| Crystal | Method | Remark | n-type Schottky barrier [eV] |
|---|---|---|---|
| YSn₃/GaN (0001̄) interface | ML-r2SCAN with HSE06 band edges | this method failed a lab check | 0.5 |